# Output of a DFT surrogate for materials that may not exist (not simulated directly)

1. amorphous 50.4La2O3–37.6SiO2–12HfO2 (mol%): ML-r2SCAN+rVV10 (remark: a learned potential made the glass) E 82 GPa